Rough figures, taken from calculations and perturbed at random

When the oxygen self-interstitial complexed with the oxygen self-interstitial (O_i–O_i) in ferroelectric orthorhombic hafnium dioxide is calculated with approximate HSE06, the pair binding energy (positive if bound) for O_i[0] + O_i[0] -> (O_i–O_i)[0] is -0.01 eV.
We ran approximate HSE06 on Sc on Si's site in 4H-SiC (space group P63mc) (remark: at or just beyond a band edge in HSE06) and found that its transition level ε(+/0) measured down from the CBM is 3 eV.
When an aluminum-for-hafnium substitution complexed with a carbon-for-oxygen substitution (Al_Hf–C_O) in HZO (HfZrO4) (space group No. 7) (ordered alloy) is calculated with approximate HSE06, the pair binding energy (positive if bound) for neutral pair from neutral constituents is 2.74 eV.
When an aluminum-for-germanium substitution complexed with a nitrogen-for-oxygen substitution (Al_Ge–N_O) in alpha-quartz germanium oxide is calculated with approximate HSE06, the transition level ε(+/0) measured from the VBM is 2.21 eV.
We ran approximate HSE06 on V_Cd-mediated Ca_Cd diffusion in zincblende cadmium telluride (space group No. 216) (q=-2) and found that its barrier to long-range migration in three dimensions is 1.14 eV.
We ran approximate HSE06 on a nitrogen-for-oxygen substitution complexed with a scandium-site vacancy (N_O–V_Sc) in cubic scandium(III) oxide and found that its transition level ε(2+/+) measured from the VBM is 2.14 eV.
We ran approximate HSE06 on a carbon-for-silicon substitution complexed with a silicon-site vacancy (C_Si–V_Si) in zincblende GeSi (ordered alloy) (remark: C_Si–v_Si(-2) can rearrange into a lower defect; C_Si–v_Si can rearrange into a lower defect) and found that its transition level ε(-/2-) measured from the VBM is 0.64 eV.
We ran approximate HSE06 on a phosphorus-for-silicon substitution complexed with an oxygen-site vacancy (P_Si–V_O) in alpha-quartz silicon dioxide and found that its pair binding energy (positive if bound) for P_Si[-] + V_O[0] -> (P_Si–V_O)[-] is 0.82 eV.
We ran approximate r²SCAN on Ru migration by the interstitial mechanism in TiO2 (space group I41/amd) (anatase, charge +4, unpaired electrons: 2) and found that its barrier to long-range migration in three dimensions is 2.27 eV.
We ran approximate HSE06 on an aluminum-for-gallium substitution complexed with a lithium-for-zinc substitution (Al_Ga–Li_Zn) in IGZO (InGaZnO4) (space group No. 10) (ordered alloy) and found that its pair binding energy (positive if bound) for Al_Ga[0] + Li_Zn[0] -> (Al_Ga–Li_Zn)[0] is -0.62 eV.
We ran approximate HSE06 on a calcium-for-aluminum substitution complexed with a chlorine-for-oxygen substitution (Ca_Al–Cl_O) in sapphire (aluminium oxide) (remark: Ca_Al–Cl_O(-2) has rearranged away from the named sites; the host may rearrange around Ca_Al–Cl_O(-2); at or just beyond a band edge in HSE06) and found that its transition level ε(0/2-) measured from the VBM is 8.36 eV.
When substitutional zinc complexed with the hydrogen interstitial (Zn_Si–H_i) in diamond cubic silicon is calculated with approximate HSE06, the pair binding energy (positive if bound) for Zn_Si[2-] + H_i[+] -> (Zn_Si–H_i)[-] is 1.58 eV.